Every entry in this file is a machine-learned estimate of what the listed functional would return, not a calculated or measured result. Some random noise has been added.

Estimated HSE06 predicts the binding energy (cost of moving the two defects far apart, all species neutral) for the first-neighbour pair formed by an extra Cl atom between lattice sites and the Ag_Si substitutional defect in silicon to be 1.07 eV.
In the case of Ba at a site normally held by Zn and the S_O substitutional defect in adjacent positions in the wurtzite ZnO lattice (remark: all defects neutral), the pair binding energy from estimated HSE06 is about -0.23 eV.
In this work, the binding energy (neutral pair relative to its separate neutral parts, positive if bound) for bulk 2H-WS2 with the Sc_i defect sitting right next to one Bi atom in place of a host W atom at the estimated HSE06 level is 1.76 eV.
For substitutional O on the Se site adjacent to one Nb atom in an interstitial position in WSe2 (P63/mmc), the association energy (energy released on pairing, with all species neutral) expected from estimated HSE06 is about 2.0 eV.
According to estimated HSE06, the binding energy (drop in energy from two distant neutral defects to one neutral pair) for one O atom in an interstitial position directly beside N on the O sublattice in rutile SnO2 equals about 1.5 eV.
For reference, the estimated HSE06 binding energy for zinc-blende InP containing Zn at a site normally held by In and the F_P substitutional defect as nearest neighbours (remark: all defects neutral) is 1.7 eV.
The estimated HSE06 data give the pairing energy (isolated neutral defects minus neutral pair, positive if bound) for a complex of P substituting for O and a vacancy left by a missing In atom at nearest-neighbour separation in crystalline InGaZnO4, with Ga and Zn ordered in rows as about 5.4 eV.
